# Values estimated by a neural network for known or invented materials (not calculations)

With ML-r2SCAN+rVV10, we obtain for CdRbSe3Tl (No. 15) an effective hole mass of 1.1 m_0.

With ML-r2SCAN+rVV10, we obtain for Ag2O5S2 (No. 14) an effective hole mass of 2.4 m_0.